Cu₁₄Ti₁₃O₃₈H₃(OH) (space group Pm, monoclinic), neutral Ti vacancy (V_Ti), Ti-rich conditions / ML-r²SCAN+U / energy of formation: 5.74 eV
C₁₁H₈N₂ (space group Cc, monoclinic) / ML-r²SCAN+rVV10 / electron band mass: 5.0 m_e
FrBrH (space group I4/mmm, tetragonal) / ML-r²SCAN+rVV10 / electron band mass: 0.41 m_e
P63/mmc TiSe(10-10) on Pnma Rb2ZnCl4(001) / ML-r²SCAN+rVV10 (remark: this method failed a lab check) / work of separation W_sep: 0.29 J/m²
Ca₃InSn₃ (space group Pnnm, orthorhombic) / ML-r²SCAN, quasi-harmonic to first order / r²SCAN orientation-averaged coefficient of linear thermal expansion at 300 K: 17.3 ppm/K
(0001)-oriented bismuth trisulfide surface (space group P3̄m1, trigonal) / an ML model of the study of adsorption in HSE06+D4 (starting from r²SCAN's structures) / energy change on sulfur adsorption using the HSE06 hybrid functional with Grimme's D4 dispersion: 1.25 eV
(0 0 1)-oriented Nd₂MgSnO₆ surface (space group P1̄, triclinic) / ML-r2SCAN (remark: 4f levels left out) / ionization energy: 5.56 eV
Mg₃O₂Se (space group P6₃/mcm, hexagonal) / ML-HSE06 / optical permittivity ε_opt: 4.22